| Crystal | Symmetry | Method | Result |
|---|---|---|---|
| orthorhombic ZrTiSi<sub>2</sub> | Pmc2<sub>1</sub> | ML-r2SCAN | elastic stiffness constant C<sub>33</sub> 269 GPa |
| tetragonal Mg<sub>4</sub>In<sub>4</sub>Sn<sub>5</sub> | I4/m | ML-r2SCAN | ρλ along the worst axis 14 ×10⁻¹⁶ Ω m² |
| hexagonal CaZr<sub>3</sub>Ti<sub>16</sub>Mn<sub>5</sub>V<sub>15</sub> | P-6m2 | ML-r2SCAN | spin-wave bandwidth 501 meV |
| PdSnSe4 | C2/m | ML-r2SCAN+rVV10 | ε<sub>2</sub>^inter(1.5 eV) 24 |